A fitted model's guesses for real and hypothetical materials.

ML-r2SCAN+rVV10 run on bilayer of FeCl2 (remark: this method failed a lab check) finished: work of separation = 0.207 J/m²
ML-r2SCAN+rVV10 run on bilayer TaS4I (remark: this method failed a lab check) finished: work of separation = 0.254 J/m²
ML-r2SCAN+rVV10 run on bilayer of Ge2Se5 (remark: this method failed a lab check) finished: work of separation = 0.267 J/m²
ML-r2SCAN+rVV10 run on bilayer LaAgB2Se6 (remark: this method failed a lab check) finished: work of separation = 0.327 J/m²
ML-r2SCAN+rVV10 run on bilayer of MnTeS (remark: this method failed a lab check) finished: work of separation = 0.348 J/m²
ML-r2SCAN+rVV10 run on bilayer of TaO2 (remark: this method failed a lab check) finished: work of separation = 0.426 J/m²
ML-r2SCAN+rVV10 run on bilayer SbS2 (remark: this method failed a lab check) finished: work of separation = 0.318 J/m²
ML-r2SCAN+rVV10 run on bilayer ZrNbS4 (remark: this method failed a lab check) finished: work of separation = 0.328 J/m²
ML-r2SCAN+rVV10 run on bilayer of Zr2PS2 (remark: this method failed a lab check) finished: work of separation = 0.327 J/m²
ML-r2SCAN+rVV10 run on bilayer of InOI (remark: this method failed a lab check) finished: work of separation = 0.227 J/m²
ML-r2SCAN+rVV10 run on bilayer of CrS2Cl2 (remark: this method failed a lab check) finished: work of separation = 0.215 J/m²
ML-r2SCAN+rVV10 run on bilayer of MoNBr3 (remark: this method failed a lab check) finished: work of separation = 0.184 J/m²
ML-r2SCAN+rVV10 run on bilayer of ThTe2Br2 (remark: this method failed a lab check) finished: work of separation = 0.229 J/m²
ML-r2SCAN+rVV10 run on bilayer of CuGaP2Se6 (remark: this method failed a lab check) finished: work of separation = 0.279 J/m²
ML-r2SCAN+rVV10 run on bilayer of YBr3 (remark: this method failed a lab check) finished: work of separation = 0.160 J/m²
ML-r2SCAN+rVV10 run on bilayer of InCl(OH)2 (remark: this method failed a lab check) finished: work of separation = 0.529 J/m²